Surrogate-model predictions

4H-SiC, Cl-on-Si substitution next to a Cl interstitial
functional: ML-estimated hybrid DFT (HSE06)
binding energy (positive if they attract) (Cl_Si(+1) + Cl_i(+1) → Cl_Si–Cl_i(+2)): 1.34 eV

monoclinic HfO2, Be-on-Hf substitution next to a Ta-on-Hf substitution
functional: surrogate hybrid DFT (HSE06)
binding energy (positive if they attract) (between neutral defects): 3.62 eV

Si, Au on a lattice site next to a Cl interstitial
functional: ML-hybrid DFT (HSE06)
binding energy (positive if they attract) (Au_Si(-1) + Cl_i(0) → Au_Si–Cl_i(-1)): 1.43 eV

α-quartz GeO2 (P3121), F on O's site next to La on Ge's site
functional: ML-estimated hybrid DFT (HSE06)
binding energy (positive if they attract) (Fermi level at the host's own trapped hole's level): 0.36 eV

diamond-cubic Ge (Fd-3m), Al on Ge's site next to Se on Ge's site
functional: ML-hybrid DFT (HSE06)
binding energy (positive if they attract) (Al_Ge(-1) + Se_Ge(+2) → Al_Ge–Se_Ge(+1)): 1 eV

AlN, Ga-on-N substitution next to a Si-on-N substitution
functional: ML-hybrid DFT (HSE06)
binding energy (positive if they attract) (between neutral defects): 1.76 eV

cuprite Cu2O, N-on-O substitution next to a Fe interstitial
functional: ML-predicted hybrid DFT (HSE06)
binding energy (positive if they attract) (between neutral defects): 1.89 eV

theta-Al2O3, Sc-on-Al substitution next to a Cu interstitial
functional: estimated hybrid DFT (HSE06)
binding energy (positive if they attract) (Sc_Al(0) + Cu_i(+1) → Sc_Al–Cu_i(+1)): 0.23 eV

GaAs, F-on-As substitution next to a K interstitial
functional: ML-predicted hybrid DFT (HSE06)
binding energy (positive if they attract) (F_As(0) + K_i(+1) → F_As–K_i(+1)): 0.64 eV

rutile TiO2, Y-on-Ti substitution next to a Fe interstitial
functional: surrogate hybrid DFT (HSE06)
binding energy (positive if they attract) (Y_Ti(-1) + Fe_i(+2) → Y_Ti–Fe_i(+1)): 0.23 eV

β-Si3N4 (P63/m), C on N's site next to interstitial C
functional: ML-hybrid DFT (HSE06)
binding energy (positive if they attract) (between neutral defects): 2.74 eV

monoclinic ZrO2, Ba-on-Zr substitution next to a Ca-on-Zr substitution
functional: surrogate hybrid DFT (HSE06)
binding energy (positive if they attract) (Ba_Zr(0) + Ca_Zr(-2) → Ba_Zr–Ca_Zr(-2)): 0.92 eV

beta-Ga2O3, Cd-on-Ga substitution next to a F-on-O substitution
functional: surrogate hybrid DFT (HSE06)
binding energy (positive if they attract) (between neutral defects): 4.08 eV

cubic Sc2O3 (Ia-3), F on O's site next to Lu on Sc's site
functional: ML-hybrid DFT (HSE06)
binding energy (positive if they attract) (F_O(0) + Lu_Sc(0) → F_O–Lu_Sc(0)): 0.13 eV

GaN, C-on-N substitution next to an O interstitial
functional: surrogate hybrid DFT (HSE06)
binding energy (positive if they attract) (C_N(0) + O_i(0) → C_N–O_i(0)): 1.3 eV

tetragonal rutile SnO2, F-on-O substitution next to a Si-on-Sn substitution
functional: surrogate hybrid DFT (HSE06)
binding energy (positive if they attract) (F_O(+1) + Si_Sn(+1) → F_O–Si_Sn(+2)): 0.06 eV